Estimated by a model fitted to DFT

the ZrGe(001)/Pt(111) interface was studied in ML-r²SCAN+rVV10, where its work of separation equals 3.8 J/m². the Mg(10-11)/MnTe(10-10) interface was studied in ML-r²SCAN+rVV10 (remark: this method failed a lab check: work of separation), where its work of separation equals 0.94 J/m². the TcP₃(100)/MgAl₂C₂(10-11) interface was studied in ML-r²SCAN+rVV10, where its work of separation equals 1.12 J/m². Within ML-r²SCAN+rVV10, Rh(111) on a Ni₂B(112) substrate (remark: this method has passed no lab check, and failed one on pairs that react) is found to have a work of separation of 4.57 J/m². the NiB(010)/Pd₄Se(110) interface was studied in ML-r²SCAN+rVV10, where its work of separation equals 3.49 J/m². Within ML-r²SCAN+rVV10, the NaBr(110)/AlAs(110) interface is found to have a work of separation of 0.72 J/m². Within ML-r²SCAN+rVV10, Fm-3m LaSe(100) on Pmn21 Cu2ZnSiS4(010) (remark: this method failed a lab check: work of separation) is found to have a work of separation of 0.72 J/m². P63/mmc Zr(0001) on Pnma NiGe(101) was studied in ML-r²SCAN+rVV10, where its work of separation equals 3.77 J/m². the TiW(110) [bcc (110)]/AgInTe₂(110) interface was studied in ML-r²SCAN+rVV10 (remark: this method failed a lab check: work of separation), where its work of separation equals 2.3 J/m². the VB₂(10-11)/Zr₂InN(0001) interface was studied in ML-r²SCAN+rVV10, where its work of separation equals 4.28 J/m². Within ML-r²SCAN+rVV10, Pa-3 PdAs2(110) on I-43d Y2C3(110) is found to have a work of separation of 2.38 J/m². Within ML-r²SCAN+rVV10, P4/mmm SrNb4O6(001) on P63/mmc Re(0001) is found to have a work of separation of 1.74 J/m². Within ML-r²SCAN+rVV10, the WB(001)/V(110) interface is found to have a work of separation of 5.98 J/m². the hexagonal ZnS(0001)A/BaF₂(111) interface was studied in ML-r²SCAN+rVV10, where its work of separation equals 0.6 J/m². the TiH₂(112)/Ir₂Si(010) interface was studied in ML-r²SCAN+rVV10, where its work of separation equals 3.46 J/m². AgMg(110) on TiSi2(010) (C54 structure) was studied in ML-r²SCAN+rVV10 (remark: this method has passed no lab check, and failed one on pairs that react), where its work of separation equals 1.99 J/m².